Predictions of a model fitted to DFT for materials that may not exist (not simulated directly):

1. titanium indium antimonide Ti5InSb2 [I4/mcm]: ML-r2SCAN vibrational contribution to the free energy at 200 K 13.3 meV/atom
2. lanthanum nickel cobalt oxide La2NiCoO6 [R-3], 300 K: ML-r²SCAN+U v_median of heat-carrying phonons 2.60 km/s
3. Ag1 Ge4 Hg6 Sb1 Te16 [P-1]: ML-r²SCAN+rVV10 longitudinal sound velocity v_L 2.44 km/s
4. NaCuInF6 [P42nm]: ML-r2SCAN net magnetization 0.013 μB/atom
5. lithium barium yttrium bromide LiBaYBr6 [P-31c]: ML-r²SCAN + spin-orbit coupling E_g (r2SCAN+SOC) 4.78 eV
6. Br2 Cl4 K2 Re1 [C2/m]: ML-r²SCAN+rVV10 density of states effective mass of holes 4.2 m_e
7. At1 O8 S2 Tl1 [C2/m]: ML-r2SCAN total IR intensity 9793 km/mol
8. barium praseodymium telluride BaPr2Te4 [P4/nbm], 300 K: ML-r²SCAN+rVV10 lattice thermal conductivity at a crystallite size of 100 nm 0.95 W/m·K
9. face-centered cubic Ag (110) on top of cubic Y2O3 (110): ML-r²SCAN+rVV10 minimum atom–atom distance between film and substrate 2.28 Å
10. As3 Sb1 [P4_2/n]: ML-r²SCAN+rVV10 interband ε_2 at 3 eV 18.9
11. intermetallic ZrAlCo2Ir8 [P4/nmm]: ML-r2SCAN ρ 17.3 g/cm3
12. Cd3 O7 Si2(10-3) slab [P2_1/c]: ML-r2SCAN energy of filled surface states above the top of the valence band 0.356 eV
13. Au5 Mg2 N1 [Pbam]: ML-r2SCAN C_abs/V of a small sphere in water (700–1350 nm) 4.65 μm²/μm³
14. barium palladium aluminum germanide Ba2Pd4Al3Ge [P4/m]: ML-r2SCAN C_abs/V of a small sphere in water (400–700 nm) 32.2 μm²/μm³
15. mercury aluminum oxide HgAl4O7 [Pmn2_1], 300 K: ML-r2SCAN lattice thermal conductivity κ_l in the c direction 2.62 W/m·K
16. Pnma ZrPtGe(100) on Pnma PtSi(100): ML-r²SCAN+rVV10 ΔΦ (ZrPtGe relative to PtSi) -1.64 eV
17. intermetallic Hf4NbCu5 [P4/mmm]: ML-r2SCAN magnetic ordering temperature in the mean-field approximation 245 K
18. intermetallic ScNi3Zn9 [R32]: ML-r2SCAN minimum plasma frequency 3.64 eV
19. Ca1 Mg8 O8 Sr7 Te8 [P6_3mc], 300 K: ML-r2SCAN frequency at 90% cumulative lattice thermal conductivity 150 1/cm
20. plutonium platinum silicide Pu2Pt3Si5 [Ibam]: ML-r2SCAN shear sound velocity 2.49 km/s
21. As1 H15 O12 P2 S3 [P3]: ML-r²SCAN+rVV10 E_CB2 − E_CB1 0.14 eV
22. antiperovskite Ti3AlC (100) on top of tetragonal YSi2 (101): ML-r²SCAN+rVV10 ΔΦ (Ti3AlC relative to YSi2) 0.52 eV
23. B1 W7 [Im-3m], neutral V_B, B-rich conditions: ML-r2SCAN defect formation energy without geometry optimisation 2.32 eV
24. lithium manganese sulfide Li2Mn3S8 [C2/m]: ML-r²SCAN+U RMS Fermi velocity 2.05 ×10⁵ m/s
25. Mg2Ni6BC [Fm-3m]: ML-r2SCAN single-crystal elastic constant C11 285 GPa
26. Cr1 Mn1 Mo2 Nb2 O14 [P-1]: ML-r²SCAN+U+rVV10 saturation magnetization 0.004 T
27. Ge1 Pt2 Se6 [C2/m]: ML-HSE06 predicted smallest same-k valence-to-conduction gap with SOC 1.29 eV
28. As2 Ba4 Mg2 P1 Sb1 [P-1]: ML-r²SCAN+rVV10 single-crystal elastic constant C12 22 GPa
29. scandium chloride ScCl3 [P6_3/m], (11-20) surface: ML-r²SCAN+rVV10 energy of filled surface states above the top of the valence band 0.244 eV
30. I1 O8 Rb1 S2 [C2/m]: ML-r2SCAN r2SCAN E_g w/o SOC 3.01 eV
31. As1 Be2 P3 Si2 [C2]: ML-r2SCAN single-crystal elastic constant C12 57 GPa
32. barium tantalum nitride Ba2TaN3 [Cmc2_1]: ML-r2SCAN thin-film piezo coefficient e31f (max.) 1.00 C/m2